Estimated by a model fitted to DFT

ML-HSE06 predicts that interstitial C next to interstitial H in β-Si3N4 has a binding energy (positive if they attract) (C_i(-2) + H_i(-1) → C_i–H_i(-3)) of -0.25 eV.
ML-predicted HSE06 predicts that a complex of a Zr_In substitution and an As vacancy in In0.5Ga0.5As, with In and Ga in alternate (001) planes (the real alloy is mostly random) has a stabilization energy of the pair in Zr_In(+1) + v_As(+1) + e⁻ → Zr_In–v_As(+1) of -0.15 eV.
surrogate HSE06 gives an extra, interstitial beryllium atom next to interstitial gallium in wurtzite GaN (P63mc) a binding energy evaluated at mid-gap of -1.39 eV.
surrogate HSE06 gives a nearest-neighbor pair of a Fe atom at an interstitial site and Ni in place of one Zn atom in zinc-blende ZnSe a pair binding energy (Ni_Zn(0) + Fe_i(+1) → Ni_Zn–Fe_i(+1)) of 0.29 eV.
estimated HSE06 gives interstitial Cu next to Hf occupying one In site in bixbyite In2O3 a pair binding energy for a Fermi level at the host's own trapped hole's level of -0.87 eV.
ML-predicted HSE06 gives Fe on Al's site next to Si on Al's site in alpha-Al2O3 (R-3c) an energy lowering upon pairing, Fe_Al(0) + Si_Al(+1) → Fe_Al–Si_Al(+1) of 0.09 eV.
surrogate HSE06 gives a complex of indium on the carbon site and a N_i interstitial in 4H-SiC (P63mc) a binding energy (positive if they attract) (between neutral defects) of 1.02 eV.
estimated HSE06 predicts that the oxygen vacancy beside substitutional nitrogen on the oxygen sublattice in baddeleyite-type HfO2 has a reaction energy gain for N_O(-1) + v_O(+2) → N_O–v_O(+1) of 0.85 eV.
estimated HSE06 gives the Fe_Ti-Ga_O pair in anatase TiO2 (I41/amd) a binding energy (positive if they attract) (between neutral defects) of 2.2 eV.
ML-estimated HSE06 predicts that a Ni interstitial beside Si in place of one Al atom in wurtzite AlN has a charge-neutral pair binding energy of 1.05 eV.
surrogate HSE06 gives hafnium at an yttrium site next to an extra, interstitial copper atom in bixbyite Y2O3 a charge-conserving binding energy for Hf_Y(+1) + Cu_i(+2) → Hf_Y–Cu_i(+3) of -0.33 eV.
surrogate HSE06 gives Al replacing a Ga atom paired with a Cu_i interstitial in β-Ga2O3 a binding energy (positive if they attract) (Al_Ga(0) + Cu_i(+1) → Al_Ga–Cu_i(+1)) of 0.04 eV.
estimated HSE06 gives the Be_Zr-O_Zr complex in m-ZrO2 a complex binding energy for total charge -6 of -0.58 eV.
estimated HSE06 gives the K interstitial as a nearest neighbour of a vacancy left by a missing O atom in MgO (Fm-3m) a binding energy with pair and constituents neutral of 0.77 eV.
ML-HSE06 gives one N atom in an interstitial position paired with a single B atom replacing Ga at nearest-neighbour distance in zinc-blende GaAs (F-43m) a complex binding energy for total charge +1 of 0.62 eV.
ML-predicted HSE06 predicts that the Li_La-Y_La complex in hexagonal La2O3 has a defect-pair binding energy for Li_La(-2) + Y_La(0) → Li_La–Y_La(-2) of 0.15 eV.
surrogate HSE06 gives a complex of In in place of one Sc atom and Mn on the Sc site in bixbyite Sc2O3 a binding energy of the pair in charge state -2 of 0.12 eV.
ML-predicted HSE06 predicts that a Ta_Hf substitution beside Cu substituting for Si in zircon-type HfSiO4 has a defect-pair binding energy for Cu_Si(-3) + Ta_Hf(0) → Cu_Si–Ta_Hf(-3) of 0.44 eV.
ML-estimated HSE06 gives In substituting for Ge and Lu at a site normally held by Ge side by side in quartz-type GeO2 a reaction energy gain for In_Ge(-1) + Lu_Ge(0) → In_Ge–Lu_Ge(-1) of 0.5 eV.
ML-predicted HSE06 gives P substituting for C next to an extra, interstitial Mn atom in C (Fd-3m) a binding energy of the 0 complex of 2.43 eV.
estimated HSE06 predicts that the Sc-on-In substitution immediately neighbouring Ta occupying one In site in cubic InP (F-43m) has a binding energy (positive if they attract) (Sc_In(0) + Ta_In(0) → Sc_In–Ta_In(0)) of 0.04 eV.
surrogate HSE06 predicts that Li at an interstitial site next to As on the O sublattice in quartz (SiO2) (P3221) has a E_B (neutral) of 5.06 eV.
ML-HSE06 predicts that Sc occupying one Mo site paired with a single Mg atom replacing Mo at nearest-neighbour distance in 2H-MoS2 (P63/mmc) has a complex binding energy, Mg_Mo(-1) + Sc_Mo(-1) → Mg_Mo–Sc_Mo(-2) of 0.44 eV.
surrogate HSE06 gives the Ca_Si-Mg_Si complex in Si2N2O (Cmc21) a binding energy (positive if they attract) (Fermi level at the valence band's top) of 1.47 eV.
ML-predicted HSE06 gives interstitial C next to interstitial Si in diamond cubic Si (Fd-3m) a binding energy for E_F pinned at the conduction band's bottom of 3.09 eV.
ML-predicted HSE06 gives the Ti_Zr substitutional defect and Ge at a site normally held by Hf on neighbouring sites in HfZrO4 (Pc) (an ordered alloy) a complex binding energy, Ge_Hf(+1) + Ti_Zr(+1) → Ge_Hf–Ti_Zr(+2) of 0.12 eV.
estimated HSE06 gives interstitial Cu next to interstitial Na in germanium a Fermi-level-dependent binding energy at the conduction band's bottom of 0.09 eV.
ML-predicted HSE06 gives the nearest-neighbour pair of one F atom in place of a host Te atom and As substituting for Te in zinc-blende CdTe a Fermi-level-dependent binding energy at the valence band's top of 0.2 eV.
estimated HSE06 gives the La_B-Sn_B pair in bulk hexagonal BN a Fermi-level-dependent binding energy at the conduction band's bottom of 0.4 eV.
ML-predicted HSE06 gives the Be_Ga-Na_i pair in zinc-blende GaP a pair binding energy (Be_Ga(-1) + Na_i(+1) → Be_Ga–Na_i(0)) of 0.49 eV.
ML-estimated HSE06 gives Sc on Be's site next to Ti on Be's site in wurtzite BeO a charge-conserving binding energy for Sc_Be(-1) + Ti_Be(-1) → Sc_Be–Ti_Be(-2) of 1.68 eV.
estimated HSE06 gives the Hf_Zr-Y_Si pair in zircon-type ZrSiO4 a charge-conserving binding energy for Hf_Zr(0) + Y_Si(-1) → Hf_Zr–Y_Si(-1) of 0.15 eV.